Estimates for ideal, clean interfaces

{"formula": "PrMg(100) with a WC(10-10) overlayer", "xc": "estimated r2SCAN+rVV10", "interfacial work of separation [J m⁻²]": 3.87}